According to ML-r2SCAN, LaSc2Cr3Cu3Pd3 (F-43m) has a daylight transmission at 10 nm thickness of 30.0 %. According to ML-r2SCAN+rVV10, zinc aluminum telluride (ZnAl2Te4) (I-4) has a vibrational free energy at 298 K of -35 meV/atom. At the ML-r2SCAN+U level, Ca6AlFe3O12 (R-3c) shows a hole effective mass along the c axis of 3.8 m_0. At the ML-r2SCAN+U shifted to the HSE06 gap level, As3O3(PO4)2 (P21/c) shows a refractive index extrapolated to infinite wavelength of 1.81. According to ML-r2SCAN+U, CaCr2GeO6 (R3) has a modulus of elasticity of 249 GPa. At the ML-r2SCAN with spin–orbit coupling level, NaGaOS (I212121) shows a spin-splitting coefficient αVB of 0.0892 eV Å. At the ML-r2SCAN+rVV10 level, Dy4Co2TeS3Br8 (Pm) (remark: 4f levels left out) shows a bandgap pressure coefficient αP of -39 meV/GPa. According to ML-r2SCAN, CaCu6Sn6 (Immm) has an interband part of Im ε(ω) at a photon energy of 1.5 eV of 37.9. According to ML-r2SCAN+rVV10 and r2SCAN, Sr16Sb4AsP3O4 (Cm) has a hydrostatic d coefficient magnitude of 2.71 pC/N. According to ML-r2SCAN, ZrSb2S (P21/c) has a C33 of 113 GPa. At the ML-r2SCAN+rVV10 level, a Ru2Si(001)/WC(10-11) stack, fit 4 shows a shortest interatomic distance across the interface of 2.08 angstrom. According to ML-r2SCAN, Ba2PtSn2O7 (R3) (300 K) has a cutoff frequency for 50% of the phonon heat transport of 50.2 cm⁻¹. According to ML-r2SCAN, Gd2YBiO6 (P42/m) has an estimated direct band gap of 2.90 eV. At the ML-r2SCAN level, PaCoSb (P4/nmm) shows a maximum local magnetic moment of 0.97 Bohr magnetons. At the ML-HSE06 level, RuSeS (P213) shows an electronic polarisability of 9.6 Å³ per formula unit. According to ML-r2SCAN+rVV10, P63mc CdSe(10-10) on F-43m SiGe(110) has a dipole potential step across the interface of -0.20 eV.